Source of all values: a machine-learned model estimating the named method's output, not calculations or measurements. Some random noise has been added.

The value we adopt for the ML-predicted HSE06 total neutral-cluster binding energy of the Zn3SbV cluster in Si is 7.28 eV.
Result for Ag(001)/scheelite-type HfGeO4(001) with O at an areal density of 8.5 nm^-2 between film and substrate (remark: this method failed a lab check: a work of adhesion's change between two substrates), ML-predicted r2SCAN+rVV10 level, relaxed work of separation: about 0.48 J m⁻².
Q: What is the ML-predicted r2SCAN+rVV10 interfacial work of separation for Nb(110) on rock salt-type HfN(110) with 9.8e14 C atoms per square centimetre trapped beneath the film (remark: this method has passed no lab check, and failed one on pairs that react)? A: about 3.4 J m⁻².
With exchange and correlation described by ML-predicted r²SCAN, the interface segregation energy (referenced to the dopant inside the semiconductor, negative if the best interface site attracts it) for Zn at a site normally held by Si at the interface between ZrGe2 (C49) and SiGe(110) (remark: an idealized interface) is -1.0 eV.
ML-predicted HSE06 predicts the attachment energy (one extra neutral interstitial joining a neutral cluster, positive if bound) for a vacant site bordered by four Mg in substitutional positions in germanium with the Ru_i defect attached to be 2.6 eV.
Turning to the AgMg(110)/rutile-type IrO2(100) interface with 2.4 atoms/nm² of B (remark: not checked against measurements), the ML-predicted r²SCAN film-substrate work of separation (including relaxation, with the impurity remaining on the surface where it is more stable) amounts to 3.65 J m⁻².
For substitutional Zn where NbNi3 (relaxed from COD 1522733) meets Si(001) (remark: an idealized interface), the ML-predicted r²SCAN bulk-to-interface transfer energy (dopant energy at the best interface site minus that in the semiconductor) is about -2.01 eV.
ML-predicted r2SCAN+rVV10 predicts the relaxed film-substrate work of separation for B-ended aluminium diboride-type HfB2(0001) covered first with 1.2e15 atoms/cm² of Mg and then with Sn(100) (remark: this method has passed no lab check, and failed one on pairs that react) to be about 2.3 J m⁻².
At the ML-predicted r²SCAN level, the energy of segregation (dopant at the optimal interface site minus dopant in the semiconductor) for one Mo atom in an interstitial position at the junction of ZrNi3 and Si(001) (remark: an idealized interface) is -2.45 eV.
Estimated association energy for neutral defects (positive = bound) for the $\mathrm{V_{Si}}$-$\mathrm{Zr_{i}}$ associate in zinc-blende Si$_{0.5}$Ge$_{0.5}$ (F$\bar{4}$3m, cubic, chemically ordered alloy) (ML-predicted HSE06): 2.90 eV.
In ML-predicted HSE06, the Eb (neutral defects, positive if bound) associated with a Pd–Pd defect pair (Pd_Si–Pd_i) in zircon-type HfSiO4 is 6.2 eV.
